ML-DFT-r2SCAN predicts that MnCo$_{14}$Ge (Cmmm, No. 65) has a transverse sound velocity of 3.09 km s⁻¹.

ML-DFT-r2SCAN predicts that WRuP$_{2}$ (P2$_{1}$/m, No. 11) has a largest atom-resolved magnetic moment of 0.378 Bohr magnetons.

ML-DFT-r2SCAN gives TlCu$_{3}$F$_{7}$ (C2/m, No. 12) an atomic volume of 13.7 Å3/atom.

ML-DFT-PBEsol predicts that a neutral missing Co atom (Va$_{Co}$) in V$_{3}$Co$_{3}$Ga$_{2}$ (Pn$\bar{3}$m, No. 224) has a change in total supercell magnetisation on introducing a vacancy of -1.201 Bohr magnetons.

ML-DFT-HSE06 gives Ag2InAuS4 (Pc) an atomic volume of 23.8 Å3/atom.

ML-DFT-r2SCAN predicts that LaPtGa (Pnma, No. 62) has a largest principal plasma frequency of 3.37 eV.

ML-r2SCAN+rVV10 gives Ag(111) on Li2CO3(001) (zabuyelite structure) an interface spacing of 2.79 angstrom.

ML-DFT-r2SCAN predicts that CaLa$_{3}$Al$_{8}$ (R3m, No. 160) has a LSPR quality factor −ε′/ε″ (λ = 633 nm) of 0.20.